# Values estimated by a neural network for known or invented materials (not first-principles results)

ML-r²SCAN run on YInAl2O6 (Pmc21) finished: m_h* = 4.4 m_e
ML-r2SCAN+U run on Fe2MgSiO6 (R3, #146) finished: m_h* = 4.2 m_e
ML-r2SCAN+U+rVV10 run on (NH4)2K(H2P2O7)2·2H2O (P-1) finished: m_h* = 26.9 m_e
ML-r2SCAN+rVV10 run on C7H9NbO2 (P-1, #2) finished: m_h* = 8.2 m_e